To the reader: each result here is what a machine-learned model estimates the named functional would give, not a calculation or measurement. Some random noise has been added.

The value we adopt for the ML-estimated r2SCAN interfacial dopant segregation energy of an extra Co atom between lattice sites at the plane of contact between YGa6 and SiGe(110) (remark: an idealized interface) is -2.60 eV.
Note that the ML-estimated r2SCAN segregation energy (final minus initial energy as the dopant leaves the semiconductor interior for the best interface site) for an extra Au atom between lattice sites at the boundary between Si(110) and a film of Mo3Ga (relaxed from COD 4003990) (remark: an idealized interface) is -2.3 eV.
The ML-estimated r2SCAN value of the interface segregation energy (referenced to the dopant inside the semiconductor, negative if the best interface site attracts it) for B on a host lattice site sitting between the Ca film and the Si(111) surface (remark: an idealized interface) is -0.26 eV.
Based on ML-estimated r2SCAN, the interface segregation energy (referenced to the dopant inside the semiconductor, negative if the best interface site attracts it) for the F interstitial placed at the amorphous Ga2O3-on-Si3Ge(001) interface (remark: an idealized interface; a learned potential made the glass) is estimated at about -1.50 eV.
Question: For a single Pd interstitial at the plane of contact between Nb3Ge (A15) and Si(001) (remark: an idealized interface), what is the solute segregation energy (energy with the dopant at its preferred interface site less that with it in the semiconductor) in ML-estimated r2SCAN? Answer: -1.5 eV.
For the interfacial dopant segregation energy for an extra Co atom between lattice sites at the Si(110) face beneath a layer of PtTe2 (remark: an idealized interface), the ML-estimated r2SCAN value is -1.63 eV.
ML-estimated r2SCAN predicts the segregation energy per dopant atom for F at an interstitial site at the interface of Ge(110) with an overlayer of YIn (remark: an idealized interface) to be about -2.8 eV.
ML-estimated r2SCAN predicts the segregation energy for substitutional Se on the Si site at the interface that Si(110) forms with W (remark: an idealized interface) to be -2.0 eV.
The value we adopt for the ML-estimated r2SCAN segregation energy (dopant energy at the best interface site minus that inside the semiconductor) of the Mg-on-Si substitution at the boundary between Si(111) and a film of ScSi (remark: an idealized interface) is -2.0 eV.
With the ML-estimated r2SCAN functional, the dopant segregation energy (best interface site relative to the semiconductor interior, negative if the interface is preferred) for B occupying one Ge site at the buried interface of Pd5B2-covered Ge(001) (remark: an idealized interface) works out to about -0.66 eV.
